{"formula": "TeSe2", "sg": "R-3m", "case": "B_i center, at the allowed chemical potentials that minimize its formation energy", "xc": "ML-r2SCAN+rVV10 with HSE06 band edges", "remark": "further charges may be stable", "formation energy (E_F = E_g/2) [eV]": 0.70}